Surrogate-model predictions

Fm$\bar{3}$m Ca(111)/P4$_{2}$/mnm Ti$_{2}$N(111) interface by estimated r²SCAN+rVV10 => work of separation 1.8 J/m²
P6$_{3}$/mmc Hf(10$\bar{1}$1)/C2/c Pd$_{5}$B$_{2}$(100) interface by estimated r²SCAN+rVV10 => work of separation 4.1 J/m²
R$\bar{3}$ Mo$_{3}$Te$_{4}$(10$\bar{1}$1)/I$\bar{4}$2m Cu$_{2}$HgSiTe$_{4}$(110) interface by estimated r²SCAN+rVV10 (remark: this method failed a lab check: work of separation) => work of separation 0.7 J/m²
P2$_{1}$/c MoO$_{2}$(010)/Im$\bar{3}$m Li(110) interface by estimated r²SCAN+rVV10 => work of separation 2.4 J/m²
Tl(0001)/CaTiO$_{3}$(001) by estimated r²SCAN+rVV10 (remark: this method failed a lab check: a work of adhesion's change between two substrates) => work of separation 0.5 J/m²
Fd$\bar{3}$m SrPd$_{2}$(100)/P6$_{3}$/mmc Li$_{3}$As(0001) interface by estimated r²SCAN+rVV10 (remark: this method failed a lab check: work of separation) => work of separation 1.2 J/m²
P4/mbm Nb3Si2(100) on Pmmn Cu3Sn(001) by estimated r²SCAN+rVV10 => work of separation 3 J/m²
Pm-3m ScRh3(111) on P6/mmm SrAg5(0001) by estimated r²SCAN+rVV10 => work of separation 2.8 J/m²